Crystal & Symmetry & Theory & Result \\
\hline
CsLi3PbO4 & C2, monoclinic & ML-r²SCAN & mh 5 m_e \\
Cs3MgZn2O6 & P1 & ML-r2SCAN+U & mh 9 m_e \\
MgZnSn2Ge2Se10 & P-4m2 & ML-r2SCAN+rVV10 & mh 1.1 m_e \\
Cr2TiO8 & C2/c, monoclinic & ML-r2SCAN+rVV10 & mh 6 m_e \\
AgNbF6 & R-3, rhombohedral & ML-r2SCAN+rVV10 & mh 8 m_e \\
SrBi4Al4TiO15 & Cmmm, orthorhombic & ML-r²SCAN & mh 1.3 m_e \\
CaMnSiO4 & Cmcm, orthorhombic & ML-r2SCAN+U & mh 5 m_e \\
Ce2O2IBr & P4mm & ML-r2SCAN+U & mh 20 m_e \\
C9H3FMn2O6 & C2/c & ML-r2SCAN+rVV10 & mh 23 m_e \\
Sr7NbSi2N9 & P21/m, monoclinic & ML-r²SCAN & mh 2.5 m_e \\
Rb2MoO3(SO3) & Pnma, orthorhombic & ML-r²SCAN & mh 14 m_e \\
Pb2Si2O7 & C2 & ML-r²SCAN & mh 4 m_e \\
MgAl2Cd3Sb2Cl8 & P-1, triclinic & ML-r2SCAN+rVV10 & mh 0.9 m_e \\
HfGeSiO6 & P312, trigonal & ML-r²SCAN & mh 2.4 m_e \\
Cu3HgI3 & C2/m, monoclinic & ML-r2SCAN+rVV10 & mh 1.1 m_e \\
H2S & P41212 & ML-r2SCAN+rVV10 & mh 2.3 m_e \\
ordered Rb0.5Li1.5S & C2/m, monoclinic & ML-r²SCAN & mh 1.6 m_e \\
Y2MgSiO6 & P21, monoclinic & ML-r2SCAN+U+rVV10 & mh 4 m_e \\
Th6Te4SeO9 & P2, monoclinic & ML-r2SCAN+rVV10 & mh 0.6 m_e \\
Y2SiGeCl7F7 & C2/m, monoclinic & ML-r²SCAN & mh 5 m_e \\
Mg10V6O25 & P-6, hexagonal & ML-r²SCAN & mh 20 m_e \\
La3NS3 & Pnma, orthorhombic & ML-r²SCAN & mh 2.1 m_e \\
Gd2MgO4 & Pnma, orthorhombic & an ML model of a calculation of effective masses (r2SCAN on HSE06's structure, without spin-orbit coupling) & average hole effective mass 3.2 m_e \\
Ba4Sc4TiRuO15 & P312 & ML-r²SCAN & mh 5 m_e \\